Estimated by a model fitted to DFT

crystal; symmetry; case; method; result
tetragonal SrTiO3; I4/mcm; K on Sr's site next to a vacancy of O; ML-estimated HSE06; binding energy (positive if they attract) (between neutral defects) 2.94 eV
beta-Ga2O3; C2/m; Te substituting for O beside Sn on the Ga site; surrogate HSE06; neutral-state association energy -0.12 eV
Ge-I; -; complex of interstitial vanadium and substitutional aluminum; estimated HSE06; binding energy (positive if they attract) (between neutral defects) 1.25 eV
bulk hexagonal BN; -; Y at a B site next to an extra, interstitial Be atom; estimated HSE06; energy gain upon Y_B(0) + Be_i(+1) → Y_B–Be_i(+1) 2.23 eV
bixbyite In2O3; Ia-3; one S atom in place of a host O atom in the first coordination shell of a single Y atom replacing In; ML-estimated HSE06; complex binding energy, S_O(+4) + Y_In(0) → S_O–Y_In(+4) 0.12 eV
zinc-blende BAs; -; C substituting for As in the first coordination shell of N at an interstitial site; ML-HSE06; binding energy when E_F lies at mid-gap 0.89 eV
crystalline InGaZnO4, with Ga and Zn ordered in rows; -; Ga on Zn's site next to Hf on Zn's site; surrogate HSE06; charge-conserving binding energy for Ga_Zn(+1) + Hf_Zn(+2) → Ga_Zn–Hf_Zn(+3) -0.6 eV
zinc-blende SiGe; -; single Re atom replacing Ge immediately neighbouring B occupying one Si site, an ordered alloy; ML-estimated HSE06; binding energy (positive if they attract) (B_Si(-1) + Re_Ge(+1) → B_Si–Re_Ge(0)) 0.54 eV
litharge-type SnO; -; Y_Sn-Li_i pair; ML-estimated HSE06; binding energy for Y_Sn(+1) + Li_i(+1) + 2 e⁻ → Y_Sn–Li_i(0) -0.26 eV
α-Al2O3; -; nearest-neighbor pair of a manganese interstitial and zirconium substituting for aluminum; ML-HSE06; binding energy for Zr_Al(+1) + Mn_i(+1) → Zr_Al–Mn_i(+2) 0.01 eV
wurtzite ZnO; -; I_O substitutional defect as a nearest neighbour of the Ga-on-O substitution; ML-estimated HSE06; binding energy (positive if they attract) (Ga_O(-1) + I_O(+1) → Ga_O–I_O(0)) 0.81 eV
CuAu-I ordered InGaAs2; -; N_As-Sn_In pair, an ordered alloy; ML-predicted HSE06; binding energy for all-neutral constituents -0.1 eV
Si2N2O; Cmc21; Cl on the N sublattice as a nearest neighbour of one Cl atom in place of a host N atom; ML-predicted HSE06; binding energy (positive if they attract) (Fermi level at the valence band's top) -1.85 eV
wurtzite GaN; P63mc; Li on Ga's site next to interstitial Mn; surrogate HSE06; energy released by the reaction Li_Ga(-2) + Mn_i(+2) → Li_Ga–Mn_i(0) 3.39 eV
alpha-quartz SiO2; -; single F atom replacing O next to one P atom in place of a host O atom; estimated HSE06; binding energy (attraction positive) for F_O(+1) + P_O(0) → F_O–P_O(+1) 0.97 eV
periclase (MgO); -; Ca_Mg-Li_Mg complex; estimated HSE06; binding energy (positive if they attract) (Ca_Mg(0) + Li_Mg(-1) → Ca_Mg–Li_Mg(-1)) 0.08 eV
zircon-type HfSiO4; -; substitutional indium on the hafnium sublattice next to an oxygen vacancy; surrogate HSE06; binding energy (positive if they attract) (In_Hf(-1) + v_O(+2) → In_Hf–v_O(+1)) 1.16 eV
zinc-blende GaAs; -; nearest-neighbor pair of sulfur replacing an arsenic atom and a Nb_Ga substitution; ML-estimated HSE06; charge-conserving binding energy for Nb_Ga(+1) + S_As(+1) → Nb_Ga–S_As(+2) -0.2 eV
wurtzite AlN; -; Fe_Al-In_Al complex; surrogate HSE06; energy released by the reaction Fe_Al(+1) + In_Al(0) → Fe_Al–In_Al(+1) 0.04 eV
wurtzite BeO; -; one Ga atom in place of a host O atom in the first coordination shell of an extra F atom between lattice sites; estimated HSE06; binding energy (positive if they attract) (between neutral defects) 4.23 eV
C; Fd-3m; nearest-neighbor pair of a N_i interstitial and N at a C site; ML-HSE06; binding energy evaluated at the valence band's top 0.46 eV
4H-SiC; -; B substituting for C adjacent to N on the Si sublattice; ML-estimated HSE06; binding energy (attraction positive) for B_C(0) + N_Si(+1) → B_C–N_Si(+1) 1.67 eV
Si-I; -; N on the Si site paired with an extra, interstitial Li atom; ML-HSE06; energy gain upon N_Si(-1) + Li_i(+1) → N_Si–Li_i(0) 1.23 eV
zinc-blende AlAs; -; Si on Al's site next to W on Al's site; surrogate HSE06; complex binding energy for total charge +3 -0.57 eV
2H-WSe2; P63/mmc; complex of the Be_i defect and F occupying one Se site at nearest-neighbour separation; ML-estimated HSE06; charge-conserving binding energy for F_Se(0) + Be_i(0) → F_Se–Be_i(0) 1.16 eV
2H-WS2; P63/mmc; interstitial vanadium (V, which isn't a vacancy) next to interstitial W; estimated HSE06; binding energy E_b ((vanadiumᵢ–Wᵢ)•• from vanadiumᵢ• + Wᵢ•, positive = bound) 0.69 eV
rutile GeO2; P42/mnm; F_O-Sr_Ge complex; ML-HSE06; equilibrium binding energy at the conduction band's bottom 1.58 eV
2H-MoS2; P63/mmc; Be_Mo-F_S complex; ML-HSE06; binding energy (positive if they attract) (Be_Mo(-2) + F_S(0) → Be_Mo–F_S(-2)) 1.71 eV
hexagonal La2O3; P-3m1; single Sr atom replacing La paired with Cl substituting for O at nearest-neighbour distance; ML-HSE06; binding energy (positive if they attract) (Cl_O(+3) + Sr_La(0) → Cl_O–Sr_La(+3)) 0.55 eV
Hf0.5Zr0.5O2 in hafnia's polar orthorhombic form, with Hf and Zr in alternate (001) planes; -; one Ca atom in place of a host Hf atom directly beside the H interstitial; ML-HSE06; pair binding energy (Ca_Hf(-2) + H_i(+1) → Ca_Hf–H_i(-1)) 0.59 eV
monoclinic HfO2; -; carbon at a hafnium site paired with an extra, interstitial lithium atom; ML-HSE06; defect-pair binding energy for C_Hf(0) + Li_i(+1) → C_Hf–Li_i(+1) 1.29 eV
monoclinic ZrO2; -; Cd on Zr's site next to Lu on Zr's site; surrogate HSE06; binding energy (positive if they attract) (Cd_Zr(-2) + Lu_Zr(-1) → Cd_Zr–Lu_Zr(-3)) -0.27 eV